- (1110) LaReIrSi₂ surface (I-4m2, #119): ML-DFT (r2SCAN) work function φ 3.81 eV
- In₀.₈₇₅Al₀.₁₂₅As₀.₅P₀.₅/In₀.₂₅Al₀.₇₅As heterojunction on In₀.₅Al₀.₅As₀.₃₇₅P₀.₆₂₅(001): ML-HSE06 + spin-orbit coupling (remark: this method failed a lab check) conduction-band offset (In₀.₂₅Al₀.₇₅As minus In₀.₈₇₅Al₀.₁₂₅As₀.₅P₀.₅) 0.57 eV
- non-crystalline Si₀.₆₁Zr₀.₃₉O₀.₉N₀.₇₃: ML-r2SCAN+rVV10 (remark: a learned potential made the glass) formation energy E_f -2.29 eV/atom
- NaCoH₂BrP₂O₉ (P2₁/c, #14): ML-hybrid DFT (HSE06) estimated energy gap 4.33 eV
- KNd₂NbO₆ (C2/m, #12): ML-DFT (r2SCAN) ε(0) 14.0
- Pr₅Fe₂Ni₃Ge₅ (Fm-3m, #225): ML-DFT (r2SCAN) plasma energy ħω_p 1.46 eV
- AgPH₂Se₄ (P1, #1): ML-DFT (r2SCAN) electronic part of the relative permittivity (ε_el) 5.81
- CoOs in contact with a-HfSiO₄: ML-DFT (r2SCAN) (remark: a learned potential made the glass) work of separation with slabs frozen at the interface geometry 1.17 J m⁻²